{"compound": "hexagonal K5YbV2O8Te", "space_group": "P63/mmc, #194", "method": "ML-r2SCAN", "estimated direct band gap [eV]": 0.61}